Estimates from a network trained on simulations for materials that may not exist (not calculations):

Ti3O3N2 (Cmcm), neutral O vacancy, O-rich / ML-r²SCAN / E_f: 5.04 eV
Pr2TaN3 (Pnma), neutral N vacancy, N-rich / ML-r²SCAN / E_f: 3.44 eV
Ag₂PbSiS₄ (Pc), neutral S-site vacancy, S-rich conditions / ML-r2SCAN+rVV10 / E_f: 2.11 eV
Tm₂Mg₂Zn₈Cd₂₂S₃₅ (I4̄2m), neutral S-site vacancy, S-rich conditions / ML-r2SCANh / E_f: 2.92 eV